## Pt2AgBa6 (C2/m)
ML-r²SCAN results
reflectance at 550 nm: 48 %

## tetragonal Y2Ta2GaNiP2 (P4mm)
ML-r²SCAN results
reflectance at 550 nm: 44 %

## CoCaSi2 (Amm2)
ML-r²SCAN results
reflectance at 550 nm: 41 %

## cubic YCoNiIn (F-43m)
ML-r²SCAN results
reflectance at 550 nm: 52 %

## rhombohedral OLa2Mn2In2 (R-3m)
ML-r²SCAN results
reflectance at 550 nm: 50 %

## tetragonal Hf4RhAl (I422)
ML-r²SCAN results
reflectance at 550 nm: 54 %

## tetragonal La5Sc4Au4 (I4/m)
ML-r²SCAN results
reflectance at 550 nm: 59 %

## tetragonal Mg6FeGe (P4/mmm)
ML-r²SCAN results
reflectance at 550 nm: 66 %

## monoclinic Sr6In3Ga9Si4Pt15 (C2/m)
ML-r²SCAN results
reflectance at 550 nm: 56 %

## orthorhombic VW5Ru6 (Immm)
ML-r²SCAN results
reflectance at 550 nm: 61 %

## hexagonal NaZn3F9 (P6/mmm)
ML-r²SCAN results
reflectance at 550 nm: 31 %

## Sr2FePt9 (P4/mmm)
ML-r²SCAN results
reflectance at 550 nm: 62 %

## MnNiRuAg (P4mm)
ML-r²SCAN results
reflectance at 550 nm: 63 %

## orthorhombic Mn2PtP (Pnma)
ML-r²SCAN results
reflectance at 550 nm: 48 %

## hexagonal NdPtSn (P-62m)
ML-r²SCAN results
reflectance at 550 nm: 50 %

## orthorhombic Pd4SnBi3 (Pmm2)
ML-r²SCAN results
reflectance at 550 nm: 67 %